# Approximate values from a learned model (not simulated directly)

P-3m1 Ta2C(0001) on I-42d AgGaSe2(103) / ML-r²SCAN+rVV10 with HSE06 band edges (remark: this method failed a lab check) / barrier height ΦBn: 0.3 eV
CaNb2O6 (P-31m, no. 162) / an ML model of an optimally tuned hybrid with spin-orbit coupling / predicted VBM–CBM gap: 5.7 eV
In0.75Al0.0625Ga0.1875P/In0.0625Al0.9375P heterostructure on a (110) GaP substrate / ML-HSE06 with spin–orbit coupling (remark: this method failed a lab check) / conduction-band offset (In0.0625Al0.9375P minus In0.75Al0.0625Ga0.1875P): 0.0 eV
Sr5Ga5Si2 (100) surface (I4/mmm, no. 139) / ML-r2SCAN meta-GGA / surface formation energy: 0.7 J/m2
Sr4Bi14MoAs12O46 (P1, no. 1), neutral O vacancy defect, O-rich growth conditions / ML-r2SCAN meta-GGA / formation energy: 2.5 eV
Lu2Ga3O6N (Imm2, no. 44) / ML-r2SCAN meta-GGA / average LTC at 300 K excluding isotope scattering, from r2SCAN Boltzmann transport calculations: 12 W/(m K)
Rh2Be3Al (101) surface (P4/mmm, no. 123) / ML-DFT (PBEsol) / surface formation energy: 2.4 J/m2
Ag16ScGa7Al8S32 (I-4, no. 82) / ML-r2SCAN meta-GGA / shear modulus G: 19 GPa